Estimates, from a fitted model

Columns: ML-estimated mean atomic volume [Å³]; ML-estimated Debye temperature Θ_D [K]; ML-estimated melting point [kelvin]
Ba4Y2Ni9Ir6S25 = 18.4, 290, 1527
W3Lu2Zr3N10 = 11.5, 490, 2393
Cd4KB3O9 (Ama2, #40) = 12.9, 330, 1416
TcC2BrCl2O3 = 21, 170, 512
Zr5InSb2 = 22, 260, 2075
Ba2Mg3Pt = 30, 180, 988
Sr3Si4Nb6O26 = 13.4, 490, 1732
PbNa10O6N2Br4 = 18.9, 240, 875
NaCs2PO4 = 18.1, 250, 1209
Dy2K2B2TeO10 = 13.1, 420, 1665
AgSN2H3 = 11.9, 220, 420
dinickel germanide = 11.6, 340, 1310
TiDy = 24, 230, 1550
EuHf6N9 = 12.3, 430, 2535
Sn4TiMg = 22, 260, 1015
BrCeO = 21, 250, 1798
Bi4Sm2Ba2O11 = 16.8, 270, 1535
NbSrO2 = 13.2, 460, 2137
CuH7C2PO8 (P21/c) = 9.2, 380, 550
W3HgCu2S12 = 21, 220, 1036
FeRb3Te3 = 40, 130, 914
Rb3Sr4C3F5O9 = 16.0, 320, 1302
CuGe4O9 = 11.5, 470, 1451
Ga2Tb5Br9 = 30, 180, 1155